amorphous SiLaAlOxNy (Si:La:Al = 71:22:7, O:N = 69:31) by ML-r2SCAN meta-GGA (remark: a learned potential made the glass) -> formation energy -2.48 eV/atom
B1 N3 Zr4 in Pm-3m by ML-r2SCAN, quasi-harmonic to first order -> mean linear thermal expansion at 300 K by r2SCAN 6.6 10⁻⁶/K
Y12As3Se2SN6 in Cmm2 by ML-r2SCAN meta-GGA -> shear modulus 74 GPa
largely disordered TiZn gate electrode on amorphous Al2O3 by ML-r2SCAN meta-GGA (remark: a learned potential made the glass; this method failed a lab check) -> effective work function 3.81 eV
Mn in I-43m, dilute solid solution of platinum by ML-r2SCAN meta-GGA -> heat of solution from its element -1.38 eV
Bi1 Ca2 O6 Y1 in R3 by ML-r2SCAN meta-GGA -> static dielectric constant 13.9
SrHg3Ti4O12 in R3 by ML-r2SCAN0 (remark: without LO-TO splitting) -> highest zone-center phonon frequency 803 cm⁻¹
Co4 Ga1 Mn2 Sn1 in R-3m by ML-r2SCAN meta-GGA (remark: without LO-TO splitting) -> highest zone-center phonon frequency 279 cm⁻¹
Au(110) contact to 1L SnS2 by ML-r2SCAN+rVV10 -> unrelaxed work of separation 0.82 J/m²
Cu1 Hf4 Rh2 Zn1 in P-6m2 by ML-r2SCAN+rVV10 -> estimated band gap 0.00 eV
(40-1) La2 O7 Sn2 surface in C2/m, from the bulk band edges by ML-HSE06 hybrid DFT -> ionization potential 7.28 eV
amorphous Sb38La35Al27 oxide by ML-r2SCAN meta-GGA (remark: a learned potential made the glass) -> estimated gap with tail states 3.40 eV
La1 P1 Rh2 in P6_222 by ML-r2SCAN meta-GGA -> estimated band gap 0.00 eV
PdP2O6(010) covered by NiAl(110) by ML-r2SCAN+rVV10 with HSE06 band edges (remark: this method failed a lab check) -> electron barrier 2.00 eV
amorphous Al27P14Y59 by ML-r2SCAN meta-GGA (remark: a learned potential made the glass) -> formation energy -0.57 eV/atom
Sc3Ag4Ge4 in C2/m, (10-2) surface by ML-RPBE -> adsorption energy of O by RPBE -1.33 eV